Estimates from a network trained on simulations for materials that may not exist (not simulated directly):

ordered OsSb0.5P3.5 (space group P1, No. 1) by ML-r2SCAN+rVV10 => estimated direct gap E_g,dir with spin-orbit coupling included 0.98 eV